Machine-learning estimates, not calculations

hexagonal Y5Si3(0001) on a trigonal CaCd2P2(0001) substrate
functional: surrogate r2SCAN+rVV10
remark: this method failed a lab check: work of separation
work per unit area to separate the interface into two free surfaces: 2 J/m^2

Be(0001) on Zr-ended CaZrO3(010) (orthorhombic perovskite structure)
functional: surrogate r2SCAN+rVV10
remark: this method failed a lab check: a work of adhesion's change between two substrates
reversible work per unit area to separate the interface into two free surfaces: 1.5 J/m^2